Approximate values: calculated results with some random noise added.

Entry for Mg on Ti's site next to interstitial H in rutile TiO2 (P42/mnm) (remark: sensitive to the host's soft mode; the host may rearrange around Mg_Ti–H_i(+2); the host may rearrange around Mg_Ti–H_i(+1)): approximate HSE transition level above valence band (+2/+1) = about -0.10 eV.
In approximate r²SCAN, the transition level above valence band (-1/-2) associated with Sc on Hf's site next to Ti on Hf's site in HfO2 (Pca21) is 3.88 eV.
What does approximate PBE0 give for the transition level above valence band (+3/+2) of substitutional Cl on the O site neighboring an O vacancy in alpha-aluminium oxide (R-3c)? 3.60 eV.
For a C antisite on the Si site neighboring interstitial O in 4H-carborundum (remark: C_Si–O_i(+3) can rearrange into a lower defect; the host may rearrange around C_Si–O_i(+3); C_Si–O_i(+1) can rearrange into a lower defect; C_Si–O_i can rearrange into a lower defect), we find the approximate r²SCAN transition level above valence band (+3/+1) to be about -0.4 eV.
The predicted transition level above valence band (+1/0) for substitutional La on the Al site neighboring an O vacancy in sapphire (aluminium oxide), using approximate HSE, is about 4.4 eV.
Result for substitutional Ta on the Hf site neighboring substitutional Zr on the Hf site in polar orthorhombic hafnium dioxide (Pca2₁) (remark: some electrons of Ta_Hf–Zr_Hf(-4) may be the host's own), approximate PBE0 level, transition level above valence band (-3/-4): 6.26 eV.
